Machine-learning estimates, not calculations

- GaSb, Mo on the Ga site paired with a Ga vacancy in charge state +1, zinc-blende: ML-estimated r2SCAN activation energy for migration 1.74 eV